{"compound": "ordered La₂Al₁.₅In₆.₅Cu₃Pt₃", "space_group": "C2/c, no. 15", "system": "(100) surface plane", "method": "ML-DFT-r2SCAN", "work function [eV]": 3.97}
{"compound": "interface of Ga₀.₁₂₅Al₀.₈₇₅As with InP grown on AlAs₀.₆₈₇₅P₀.₃₁₂₅(001)", "method": "ML-HSE06 + SOC", "remark": "this method failed a lab check", "hole barrier from the first layer into the second [eV]": -0.18}
{"compound": "MoNbSi", "space_group": "Pnma, no. 62", "system": "(101) surface plane", "method": "ML-DFT-r2SCAN", "work function [eV]": 4.20}
{"compound": "a-(SiO₂)₀.₅₁(ZrO₂)₀.₃₆(TiO₂)₀.₁₃", "method": "ML-r2SCAN+rVV10", "remark": "a learned potential made the glass", "Young's modulus [GPa]": 83}
{"compound": "Be₆Si₄CO₁₂", "space_group": "I4̄3m, no. 217", "system": "(100) surface plane, from the bulk band edges", "method": "ML-DFT-r2SCAN", "ionization energy [eV]": 8.25}
{"compound": "Ca4AsNS", "space_group": "Cmcm", "system": "neutral Ca vacancy, Ca-rich", "method": "ML-r2SCAN+rVV10", "formation energy [eV]": 3.40}
{"compound": "HgAs2S4", "space_group": "P21/c", "method": "ML-DFT-r2SCAN", "bulk modulus [GPa]": 18.7}
{"compound": "KCl(100) on tetragonal BaTiO₃(100)", "method": "ML-r2SCAN+rVV10 with HSE06 band edges", "valence offset (film less substrate) [eV]": -0.36}
{"compound": "Tl₃Tm", "space_group": "Pm3̄m, no. 221", "system": "(221) surface plane", "method": "ML-DFT-r2SCAN", "work function [eV]": 3.74}
{"compound": "SrZrGe2MoPb3O13", "space_group": "C2", "method": "ML-r2SCAN+rVV10", "mean electron effective mass [m_e]": 2.67}
{"compound": "GaHg₂AgS₄", "space_group": "I4̄2m, no. 121", "system": "(101) surface plane, from the bulk band edges", "method": "ML-DFT-HSE06", "ionization energy [eV]": 6.35}
{"compound": "Ga₂Ir₅Hf", "space_group": "P4/mmm, no. 123", "method": "ML-DFT-r2SCAN", "shear modulus [GPa]": 132}